| crystal | symmetry | system | functional | remark | result |
|---|---|---|---|---|---|
| Zn2Ti3O8 | R-3m | - | ML-r2SCAN | - | mh* 1.98 m_e |
| AlAs(110)/PtSn4 interface | - | - | ML-r2SCAN | - | interface energy E_int 0.79 J/m² |
| Rh(001)–ZnO(10−10) interface | - | - | ML-r2SCAN+rVV10 | this method failed a lab check | work of separation 2.12 J/m² |
| bilayer MgAsSe3 | - | - | ML-r2SCAN+rVV10 | this method failed a lab check | work of separation 0.242 J/m² |
| NaNd2OsO6 | P21/c | - | ML-r2SCAN | 4f levels left out | estimated Eg 1.36 eV |
| AlN(10-10)/TaRh3 interface | - | - | ML-r2SCAN | - | interface energy E_int 2.56 J/m² |
| Fe3Pt4 | C2/m | (31-1) surface | an ML model of the study of adsorption in HSE06 (starting from r2SCAN's structures) | - | CO adsorption energy (HSE06) -1.48 eV |
| Hf2Pd2AlSb | I-42d | Zn dopant on a Sb site, growth conditions most conducive to defect formation | ML-r2SCAN with HSE06 band edges | further charges may be stable | defect formation energy E^f for a mid-gap Fermi level 1.81 eV |